Values estimated by a neural network for real and hypothetical materials (not first-principles results):

When As vacancy in CdBeSn2As4 (space group I-4) is calculated with ML-DD-RSH-CAM (remark: further charges may be stable), the ε(+/0) − E_v is 0.19 eV.
When a film of F-43m NdPdBi (110) on R-3m SnSb2Te4 (0001), coincidence cell 2 is calculated with ML-r2SCAN+rVV10 with HSE06 band edges (remark: 4f levels left out), the valence band offset E_v(NdPdBi) − E_v(SnSb2Te4) is 0.55 eV.
When Y2Si3O3N4 (space group Pm) is calculated with ML-DFT-HSE06, the predicted band gap is 4.41 eV.
When the neutral carbon vacancy (V_{C}) in Mg5BC4 (space group I4/m) (at the C-rich extreme) is calculated with ML-DFT-r2SCAN, the formation energy is 0.03 eV.
We ran ML-HSE06 + SOC on the Ge0.15625Si0.84375/Mg0.875Zn0.125S interface on a (110) Ge substrate (remark: this method failed a lab check) and found that its conduction band offset E_c(Zn0.125Mg0.875S) − E_c(Si0.84375Ge0.15625) is 0.59 eV.
We ran ML-DFT-r2SCAN on Mo2LiRh2 (space group Cmc2_1) and found that its predicted band gap is 0.00 eV.
We ran ML-DFT-r2SCAN on Mg2Rh8Al (space group C2/m) and found that its plasma frequency is 3.11 eV.
We ran ML-DFT-r2SCAN on ScRh3O6 (space group Cmmm) and found that its predicted band gap is 0.00 eV.
When Ir4Si (space group P4/nmm) is calculated with ML-r2SCAN+rVV10, the heat of formation is -0.27 eV/atom.
We ran ML-r2SCAN+rVV10 on yttrium silicon zirconium oxide glass (Si/(Y+Si+Zr) = 0.45, Zr/(Y+Si+Zr) = 0.09) (remark: a learned potential made the glass) and found that its E is 97 GPa.
We ran ML-r2SCAN+rVV10 with HSE06 band edges on monolayer SnSe on Ta(110) (remark: this method failed a lab check) and found that its n-SBH is 0.81 eV.
We ran ML-DFT-r2SCAN on the (112) facet of Tc5RuSb (space group Cmce) and found that its workfunction is 4.53 eV.